{"compound": "Ti5Rh", "space_group": "C2/m", "method": "ML-DFT-r2SCAN", "ρλ along the most favorable axis [×10⁻¹⁶ Ω m²]": 10.8}
{"compound": "Zr2CBi2", "space_group": "P3m1", "method": "ML-r2SCAN+rVV10", "ρλ along the most favorable axis [×10⁻¹⁶ Ω m²]": 11.3}
{"compound": "Ca2Pd4GaSb3", "space_group": "P-4m2", "method": "ML-DFT-r2SCAN", "ρλ along the most favorable axis [×10⁻¹⁶ Ω m²]": 12.3}
{"compound": "Mo6CoMn", "space_group": "I4/mmm", "method": "ML-DFT-r2SCAN", "ρλ along the most favorable axis [×10⁻¹⁶ Ω m²]": 11.0}
{"compound": "Ba12Tb5Al2Sb7", "space_group": "Cmm2", "method": "ML-r2SCAN+rVV10", "ρλ along the most favorable axis [×10⁻¹⁶ Ω m²]": 50.8}
{"compound": "La8Pd5Pt", "space_group": "I-4", "method": "ML-DFT-r2SCAN", "ρλ along the most favorable axis [×10⁻¹⁶ Ω m²]": 26.7}
{"compound": "BaMn14Al7Zn4Ga9Ir28", "space_group": "P4/mmm", "method": "ML-DFT-r2SCAN", "ρλ along the most favorable axis [×10⁻¹⁶ Ω m²]": 19.9}
{"compound": "Ba3Rh2In4", "space_group": "C2/m", "method": "ML-DFT-r2SCAN", "ρλ along the most favorable axis [×10⁻¹⁶ Ω m²]": 19.7}
{"compound": "Sr3Ir3Sn", "space_group": "Cmcm", "method": "ML-DFT-r2SCAN", "ρλ along the most favorable axis [×10⁻¹⁶ Ω m²]": 16.9}
{"compound": "Sr3Al3GaFe6Ag2", "space_group": "P6_3mc", "method": "ML-DFT-r2SCAN", "ρλ along the most favorable axis [×10⁻¹⁶ Ω m²]": 25.0}
{"compound": "W2Rh9Cu", "space_group": "P4/mmm", "method": "ML-DFT-r2SCAN", "ρλ along the most favorable axis [×10⁻¹⁶ Ω m²]": 8.0}
{"compound": "Ni3ZnSb3", "space_group": "R-3m", "method": "ML-DFT-r2SCAN", "ρλ along the most favorable axis [×10⁻¹⁶ Ω m²]": 11.9}
{"compound": "Sm2FeGe4", "space_group": "Amm2", "method": "ML-DFT-r2SCAN", "ρλ along the most favorable axis [×10⁻¹⁶ Ω m²]": 22.9}
{"compound": "Mn4Al2Fe5Ag3Au2", "space_group": "P-62m", "method": "ML-DFT-r2SCAN", "ρλ along the most favorable axis [×10⁻¹⁶ Ω m²]": 12.4}
{"compound": "RhIrNi", "space_group": "P-3m1", "method": "ML-DFT-r2SCAN", "ρλ along the most favorable axis [×10⁻¹⁶ Ω m²]": 4.52}
{"compound": "MgPdZr2", "space_group": "Cmcm", "method": "ML-DFT-r2SCAN", "ρλ along the most favorable axis [×10⁻¹⁶ Ω m²]": 13.9}
{"compound": "MgTa5Ir6", "space_group": "Immm", "method": "ML-DFT-r2SCAN", "ρλ along the most favorable axis [×10⁻¹⁶ Ω m²]": 10.5}
{"compound": "Sc2YMg", "space_group": "P4mm", "method": "ML-DFT-r2SCAN", "ρλ along the most favorable axis [×10⁻¹⁶ Ω m²]": 19.4}
{"compound": "Sr2CaInN2", "space_group": "Immm", "method": "ML-r2SCAN+rVV10", "ρλ along the most favorable axis [×10⁻¹⁶ Ω m²]": 21.7}
{"compound": "La2Pd6GaIn", "space_group": "C2/m", "method": "ML-DFT-r2SCAN", "ρλ along the most favorable axis [×10⁻¹⁶ Ω m²]": 18.5}
{"compound": "ScTi2Te4", "space_group": "C2/m", "method": "ML-r2SCAN+rVV10", "ρλ along the most favorable axis [×10⁻¹⁶ Ω m²]": 49.2}
{"compound": "LaFeCoC2", "space_group": "I-4m2", "method": "ML-DFT-r2SCAN", "ρλ along the most favorable axis [×10⁻¹⁶ Ω m²]": 12.8}
{"compound": "La3Ag2S", "space_group": "P222_1", "method": "ML-DFT-r2SCAN", "ρλ along the most favorable axis [×10⁻¹⁶ Ω m²]": 27.9}
{"compound": "Ti3MoPd4", "space_group": "Pmn2_1", "method": "ML-DFT-r2SCAN", "ρλ along the most favorable axis [×10⁻¹⁶ Ω m²]": 15.0}
{"compound": "PdBi2Mg", "space_group": "R-3m", "method": "ML-DFT-r2SCAN", "ρλ along the most favorable axis [×10⁻¹⁶ Ω m²]": 12.1}
{"compound": "Sc6NiRu5", "space_group": "Immm", "method": "ML-DFT-r2SCAN", "ρλ along the most favorable axis [×10⁻¹⁶ Ω m²]": 8.8}
{"compound": "Zr3PtGe", "space_group": "Cmcm", "method": "ML-DFT-r2SCAN", "ρλ along the most favorable axis [×10⁻¹⁶ Ω m²]": 12.6}
{"compound": "MoGeNi", "space_group": "P4/nmm", "method": "ML-DFT-r2SCAN", "ρλ along the most favorable axis [×10⁻¹⁶ Ω m²]": 18.7}
{"compound": "Sc4Mn2Ga5", "space_group": "P2/m", "method": "ML-DFT-r2SCAN", "ρλ along the most favorable axis [×10⁻¹⁶ Ω m²]": 10.9}
{"compound": "Sr2CaAuPt6Ge2", "space_group": "Cm", "method": "ML-DFT-r2SCAN", "ρλ along the most favorable axis [×10⁻¹⁶ Ω m²]": 16.7}
{"compound": "Ga2IrSi", "space_group": "P4/mmm", "method": "ML-DFT-r2SCAN", "ρλ along the most favorable axis [×10⁻¹⁶ Ω m²]": 10.1}
{"compound": "In12CuAg2Pt3", "space_group": "P222", "method": "ML-DFT-r2SCAN", "ρλ along the most favorable axis [×10⁻¹⁶ Ω m²]": 13.0}